Learned estimates of DFT results (not calculations):

Crystal; Space group; Case; Functional; Result
RbCrTe2; R-3m; temperature: 300; ML-r2SCAN+rVV10; lattice contribution to the thermal conductivity at 300 K (directional average, single isotope per element, r2SCAN + BTE) 4 W/m-K
Li2HfWO6; Pc; 300 K; ML-DFT-r2SCAN; lattice contribution to thermal conductivity in the isotopically pure limit 3 W/m-K
Mg2WRe2Se12; C2/c; temperature: 300; ML-DFT-r2SCAN; lattice contribution to the thermal conductivity at 300 K (directional average, single isotope per element, r2SCAN + BTE) 1.8 W/m-K
K2PdAs2S5; Cmcm; temperature: 300; ML-r2SCAN+rVV10; lattice contribution to the thermal conductivity at 300 K (directional average, single isotope per element, r2SCAN + BTE) 0.6 W/m-K